Estimated by a model fitted to DFT

Formula, Method, Remark, Work of separation [J/m²]
P4/nmm PaAs2(001) on top of Pa-3 ruthenium disulfide (100), estimated r²SCAN+rVV10, this method failed a lab check: work of separation, 1.99
Cu3Au(111)/strontium orthotitanate (001) (K2NiF4 structure) interface, estimated r²SCAN+rVV10, this method failed a lab check: a work of adhesion's change between two substrates, 0.91
Pnma nickel germanide (001) on top of Pm-3m CoGa(110), estimated r²SCAN+rVV10, -, 2.46
P63/mmc zinc(0001) on top of Fm-3m dysprosium dihydride (110), estimated r²SCAN+rVV10, -, 1.39
P63/mmc hafnium(0001) on top of R-3m MgB9N(0001), estimated r²SCAN+rVV10, this method failed a lab check: work of separation, 3.77
Pa-3 copper disulfide (100) on top of Cmcm V2B3(010), estimated r²SCAN+rVV10, -, 4.37
Pnma Ni3B(010) on R-3m Ba3As2O8(0001), estimated r²SCAN+rVV10, this method failed a lab check: work of separation, 0.96
La(111) on YF3(001) (β-YF3 structure), estimated r²SCAN+rVV10, this method failed a lab check: a work of adhesion's change between two substrates, 1.1
I41/amd molybdenum monoboride (001) on top of P4/nmm tin monoxide (001), estimated r²SCAN+rVV10, this method failed a lab check: work of separation, 1.26
CuPd(110) on CoSi(001) (FeSi structure), estimated r²SCAN+rVV10, "this method has passed no lab check, and failed one on pairs that react", 3.63
titanium nitride (001)/lanthanum gallate (100) (orthorhombic perovskite structure) interface, estimated r²SCAN+rVV10, this method failed a lab check: a work of adhesion's change between two substrates, 1.79
P63/mmc InGaO3(0001) on top of P63/mmc SrAgP(10-12), estimated r²SCAN+rVV10, -, 1.92
Fm-3m iridium(100) on top of C2/m tantalum diantimonide (10-1), estimated r²SCAN+rVV10, -, 3.17
Cmcm zirconium disilicide (021) on top of Fm-3m lithium bromide (110), estimated r²SCAN+rVV10, this method failed a lab check: work of separation, 0.3
Fm-3m hafnium carbide (100) on top of I4/mmm TiGa3(112), estimated r²SCAN+rVV10, -, 2.14
Fm-3m LaMg3(100) on top of Fm-3m copper(100), estimated r²SCAN+rVV10, -, 2.29
Pm-3m SrMg(100) on R-3m RbLaO2(10-14), estimated r²SCAN+rVV10, this method failed a lab check: work of separation, 0.71
Im-3m molybdenum(111) on top of Fm-3m lanthanum monotelluride (100), estimated r²SCAN+rVV10, -, 1.86
P-3m1 discandium carbide (01-11) on top of P4/mmm TaRu(111), estimated r²SCAN+rVV10, -, 3.47
I41md tantalum phosphide (001) on top of Pm-3m lanthanum tristannide (100), estimated r²SCAN+rVV10, -, 3.49
C2/m Pt3Si(11-1) on top of P4/mmm MnIr(112), estimated r²SCAN+rVV10, -, 3.94
P-4m2 AlInP2(100) [zincblende (110)] on Fd-3m Co3O4(111), estimated r²SCAN+rVV10, -, 2.16
Pm-3m ruthenium aluminide (100) on top of Amm2 barium titanate (100), estimated r²SCAN+rVV10, this method failed a lab check: work of separation, 2.63
R-3m NaYS2(10-14) on I4mm BaSrTi2O6(110) [perovskite (100)], estimated r²SCAN+rVV10, -, 1.77